Estimated by a model fitted to DFT

At the ML-r2SCAN+rVV10 level, Fm-3m HfN(100) on P21/c NdS2(010) (remark: this method failed a lab check: work of separation) shows an ideal work of separation (W<sub>sep</sub>) of 1.41 J/m^2.

According to ML-r2SCAN+rVV10, cubic LuRh<sub>2</sub>(111)/cubic ScSe(100) has an ideal work of separation (W<sub>sep</sub>) of 2.49 J/m^2.

At the ML-r2SCAN+rVV10 level, P63/mmc Zr2InN(0001) on Fd-3m ZnCr2O4(110) (remark: this method failed a lab check: work of separation) shows an ideal work of separation (W<sub>sep</sub>) of 3.45 J/m^2.

According to ML-r2SCAN+rVV10, monoclinic BiSe<sub>2</sub>(10-1)/rhombohedral NaYS<sub>2</sub>(10-11) has an ideal work of separation (W<sub>sep</sub>) of 0.94 J/m^2.

According to ML-r2SCAN+rVV10, tetragonal Ta<sub>4</sub>N<sub>5</sub>(001)/β-W(100) has an ideal work of separation (W<sub>sep</sub>) of 4.78 J/m^2.

At the ML-r2SCAN+rVV10 level, I4/mmm NbGa3(101) on P63/mcm Ti5Si3(0001) shows an ideal work of separation (W<sub>sep</sub>) of 3.35 J/m^2.

At the ML-r2SCAN+rVV10 level, P63/mmc Nb2AlC(10-10) on I4/mmm MoSi2(001) shows an ideal work of separation (W<sub>sep</sub>) of 2.4 J/m^2.

At the ML-r2SCAN+rVV10 level, α-Ti<sub>3</sub>SiC<sub>2</sub>(0001)/bcc Cs(110) shows an ideal work of separation (W<sub>sep</sub>) of 1.23 J/m^2.